The following values are all machine-learning estimates of the named functional's results, rather than calculations or measurements. Some random noise has been added.

Question: For a Zn–In defect pair (Znᵢ–In_Si) in diamond cubic elemental silicon (Fd-3m), what is the complex binding energy (positive if bound) for neutral pair from neutral constituents in estimated HSE06? Answer: about 1.42 eV.
The relaxed film-substrate work of separation for a layer of Au(111) on a substrate of TaSi2(10-11) with 9.0 atoms of Mn per square nanometre sandwiched between them (remark: this method has passed no lab check, and failed one on pairs that react), according to estimated r2SCAN+rVV10, is 2.8 J/m^2.
Estimated HSE06 predicts the binding energy (positive if they attract) (between neutral defects) for the P(Si)–Mn(Si) center in zinc-blende SiGe (atomically ordered alloy) to be 1.6 eV.
If estimated r²SCAN is used for an interstitial Mn atom at the interface that Si(100) forms with Cr (remark: an idealized interface), the resulting interfacial segregation energy is -1.8 eV.
The entry for the Zr-B pair (Zrᵢ–Bᵢ) in Si records the estimated HSE06 pairing energy (> 0 is attractive) for neutral pair from neutral constituents as 2.1 eV.
Checked the estimated r2SCAN+rVV10 film-substrate work of separation (including relaxation, with the impurity remaining on the surface where it is more stable) for Pt(001) in contact with SrMoO4(112) across an interface containing 4.6e14 N atoms per square centimetre (remark: this method failed a lab check: a work of adhesion's change between two substrates) and got 0.6 J/m^2.
The table lists the estimated r²SCAN interfacial dopant segregation energy for substitutional Zn on the Si site at an interface site in the C49-TiSi2/SiGe(100) stack (remark: an idealized interface) as -1.15 eV.
If estimated r²SCAN is used for the La(001)/Nb2C(01-11) interface after the addition of 1.2e15 atoms/cm² of Cr (remark: not checked against measurements), the resulting interfacial work of separation (both surfaces relaxed, impurity retained by the one that binds it more strongly) is about 3.0 J/m^2.
Next is the Na_Ge–Cr_Ge center in quartz-type GeO2, where estimated HSE06 puts the Eb (neutral pair from neutral constituents, positive means attraction) at 2.2 eV.
For reference, the estimated HSE06 interstitial-to-cluster binding energy for a monovacancy with three P substituted in its first shell in diamond-cubic germanium with one vanadium atom in an interstitial position attached (remark: all defects neutral) is 3.59 eV.
The predicted segregation energy (final minus initial energy as the dopant leaves the semiconductor interior for the best interface site) for the NiSi2/Ge(111) heterointerface hosting a single Mo interstitial (remark: an idealized interface), using estimated r²SCAN, is -3.78 eV.
Estimated minimum segregation energy (interface minus semiconductor interior, at the most favourable site) for the C-on-Ge substitution sitting between the WGe2 film and the Ge(111) surface (remark: an idealized interface) (estimated r²SCAN): about -1.43 eV.
At the estimated HSE06 level, the association energy (positive = bound) for neutral pair from neutral constituents for the scandium-molybdenum pair (Sc(Sr)–Moᵢ) in antiferrodistortive strontium titanate is 2.5 eV.
The value we adopt for the estimated HSE06 pair binding energy (neutral defects, positive = bound) of a pair made of sodium replacing tin and platinum at an interstitial site (Na_Sn–Ptᵢ) in α-SnO is about 0.46 eV.
As for Nb at an interstitial site neighboring Ta at an interstitial site in diamond-cubic Ge (Fd3̄m, #227), the binding energy Eb for neutral defects (isolated defects minus complex) with estimated HSE06 comes out at 1.67 eV.
According to estimated r²SCAN, the segregation energy (dopant energy at the best interface site minus that inside the semiconductor) for an extra Ni atom between lattice sites at an interface site in the RuO2/Si(100) stack (remark: an idealized interface) equals -0.9 eV.
For Na on Si's site next to interstitial Cr in zinc-blende SiGe (F-43m, an ordered alloy), the estimated HSE06 binding energy (neutral defects, positive if bound) is 2.0 eV.
